Approximate values from a learned model for known or invented materials (not simulated directly):

[ML-r2SCAN] orthorhombic AuCuIn₃ (space group Cmcm): N(EF) = 0.308 per eV per atom
[ML-r2SCAN] tetragonal Ti₄Fe₃Sn₂Ru₃ (space group P4/mmm): magnetisation μ0M = 0.002 T
[ML-r2SCAN+rVV10] triclinic B₂₀H₂₀Br₂O₈Zn (space group P1̄): vl = 3.36 km s⁻¹
[ML-r2SCAN+rVV10 with HSE06 band edges] Fm3̄m GeTe(111) on I4mm BaSrTi₂O₆(110) [perovskite (100)], fit 2: conduction band step from BaSrTi₂O₆ to GeTe = 0.14 eV
[ML-r2SCAN] rhombohedral Pt₈As₃Se₅ (space group R3̄m): abs. cross section per particle volume (small sphere in water, 400–700 nm) = 15.6 μm²/μm³
[ML-r2SCAN] monoclinic Sr₃Ni₄Zn₂ (space group C2/m): worst-axis resistivity scaling figure of merit ρ0 × λ = 33.5 ×10⁻¹⁶ Ω m²
[ML-r2SCAN] tetragonal CdHgS₂ (space group I4̄2d), at 300 K: 4ph percentage of the scattering rate of heat-carrying modes = 43.1
[ML-r2SCAN] tetragonal Zn₅InCuPt₅Rh (space group P4/mmm): imaginary part of the dielectric constant due to interband transitions at 0.5 eV = 53
[ML-r2SCAN+U] monoclinic Ba₆Sr₂Hf₃CrO₁₈ (space group C2): phonon free energy at 100 K = 47.5 meV per atom
[ML-r2SCAN] FeRuAlAs (space group F-43m): imaginary part of the dielectric constant due to interband transitions at 3 eV = 14.1
[ML-r2SCAN] Cs2AgCl5 (space group I4mm): r2SCAN-calculated gap in the absence of spin-orbit effects = 0.56 eV
[ML-r2SCAN] monoclinic CaMg₃Ga (space group P2₁/m): universal anisotropy = 1.23
[ML-r2SCAN and HSE06] monoclinic Ca₂NbGdO₆ (space group P2₁/c): phonon contribution to the static permittivity = 33.8
[ML-r2SCAN+rVV10 shifted to the HSE06 gap] tetragonal CsHfO₂F (space group P4/mmm): refractive index n (λ → ∞) = 1.86
[ML-r2SCAN] HfMgAu4Zn2 (space group R-3m): stiffness matrix element C33 = 174 GPa
[ML-r2SCAN+rVV10] AuV13Mo14O77 (space group R3): stiffness matrix element C44 = 23.4 GPa